Ca6Al5Cu5Sn4Ru (Cmmm) by ML-DFT-r2SCAN → shear modulus 40.2 GPa